| crystal | symmetry | case | theory | remark | result |
|---|---|---|---|---|---|
| ω-hafnium | - | dilute solid solution of phosphorus | ML-r2SCAN meta-GGA | - | impurity solution energy relative to its pure element -0.86 eV |
| melt-quenched amorphous SiTiO$_{x}$ (Si:Ti = 64:36) | - | - | an ML model of a learned potential | - | mass density 2.65 g/cm^3 |
| Zn2ThTe2Se | C2/m | Se vacancy | ML-DD-RSH-CAM | further charges may be stable | (0/+1) defect level above the top of the valence band 0.64 eV |
| CaSn$_{2}$N$_{2}$ | P2$_{1}$/c, #14 | - | ML-HSE06, on the structure from r2SCAN+rVV10 | - | high-frequency dielectric constant (HSE06) 8.7 |
| YCu$_{3}$O$_{6}$ | P1, #1 | cobalt atom occupying a copper lattice site ($\mathrm{Co_{Cu}}$) | ML-r2SCAN with HSE06 band edges | further charges may be stable | (-1/0) defect level above the top of the valence band 1.45 eV |
| SnF4 | I4/mmm | Al on Sn's site | ML-r2SCAN+rVV10 with HSE06 band edges | further charges may be stable | (0/+1) defect level above the top of the valence band 1.20 eV |
| Ag3Pd4 | Immm | (001) surface | ML-r2SCAN meta-GGA | - | E$_{surf}$ 1.34 J/m^2 |
| TiAl(101) deposited on polar orthorhombic hafnia-type HfO$_{2}$(210) | - | - | ML-r2SCAN+rVV10 | this method failed a lab check | work of separation W$_{sep}$ 1.67 J/m^2 |
| Sc$_{6}$AgAl$_{2}$ (100) | P4$_{2}$/mnm, #136 | - | ML-r2SCAN meta-GGA | - | work function 3.40 eV |
| a-SiO$_{2}$/(Ga,Sc)O$_{x}$/a-HfO$_{2}$ (Ga:Sc = 75:25 in the interlayer) | - | - | ML-r2SCAN meta-GGA | a learned potential made the glass; this method failed a lab check; the HfO2 is largely crystalline | threshold voltage shift ΔV$_{th}$ 0.048 V |
| Li(110) deposited on La$_{2}$SiO$_{5}$($\bar{1}$01) | - | - | ML-r2SCAN+rVV10 with HSE06 band edges | - | Schottky barrier Φ$_{n}$ 1.33 eV |
| phenakite-type Be$_{2}$GeO$_{4}$ | - | - | ML-r2SCAN meta-GGA | - | electronic dielectric permittivity ε$_{el}$ (r2SCAN meta-GGA) 3.05 |
| Fm$\bar{3}$m Au(111)/R$\bar{3}$m KTbS$_{2}$(10$\bar{1}$4) | - | - | ML-r2SCAN+rVV10 with HSE06 band edges | this method failed a lab check; 4f levels left out | Schottky barrier Φ$_{n}$ 1.28 eV |
| Ge2Pd3PtAu10 | I-4m2 | - | ML-r2SCAN meta-GGA | - | estimated bandgap energy 0.00 eV |
| V7P2Ir2Rh3 | Immm | - | ML-HSE06 hybrid DFT | - | estimated bandgap energy 0.00 eV |
| Fr3Er2I9 | P1 | - | ML-HSE06 hybrid DFT | 4f levels left out | estimated bandgap energy 3.99 eV |